{"compound": "Tm2Pt5SeS7", "space_group": "I213", "method": "ML-r2SCAN", "m_h* [m_e]": 1.46}
{"compound": "NaCl-type lithium hydride", "method": "ML-r2SCAN+rVV10, without spin-orbit coupling, averaged at 300 K, over all directions", "average hole effective mass [m_e]": 0.55}
{"compound": "Sr3TiGeO7", "space_group": "I4mm", "method": "ML-r2SCAN", "m_h* [m_e]": 1.50}
{"compound": "Cu3Mo3O9(VO4)", "space_group": "P-1", "method": "ML-r2SCAN", "m_h* [m_e]": 8.0}
{"compound": "triclinic C14H13ClO4", "space_group": "P-1, triclinic", "method": "ML-r2SCAN+rVV10", "m_h* [m_e]": 10.2}
{"compound": "tetragonal TcGa2Sn", "space_group": "P4_2/mnm, tetragonal", "method": "ML-r2SCAN+rVV10", "m_h* [m_e]": 0.51}
{"compound": "SP4", "space_group": "P-1", "method": "ML-r2SCAN", "m_h* [m_e]": 0.97}
{"compound": "trigonal BaZn2F6", "space_group": "P-31m, trigonal", "method": "ML-r2SCAN", "m_h* [m_e]": 7.6}
{"compound": "monoclinic Tl2Cd3Te4", "space_group": "C2/c, monoclinic", "method": "ML-HSE06 with spin-orbit coupling where it matters, averaged at 300 K, over all directions", "average hole effective mass (HSE06) [m_e]": 0.50}
{"compound": "triclinic Cs2MoTi2O4S5", "space_group": "P1, triclinic", "method": "ML-r2SCAN", "m_h* [m_e]": 4.1}
{"compound": "Rb2BePo2", "space_group": "Ibam", "method": "ML-r2SCAN+rVV10", "m_h* [m_e]": 1.25}
{"compound": "monoclinic KTl2PuCl6", "space_group": "P2_1/c, monoclinic", "method": "ML-r2SCAN+U+rVV10", "m_h* [m_e]": 28.8}
{"compound": "MnAl3CuTe2Se4", "space_group": "Fd-3m", "method": "ML-r2SCAN+rVV10", "m_h* [m_e]": 0.82}
{"compound": "monoclinic ditellurium pentoxide (Te2O5)", "space_group": "P2_1, monoclinic", "method": "ML-r2SCAN", "m_h* [m_e]": 2.91}
{"compound": "MnH17C29N17", "space_group": "P21/c", "method": "ML-r2SCAN+rVV10", "m_h* [m_e]": 16.0}
{"compound": "LiRbTl2Te2", "space_group": "P-3m1", "method": "ML-r2SCAN+rVV10", "m_h* [m_e]": 0.49}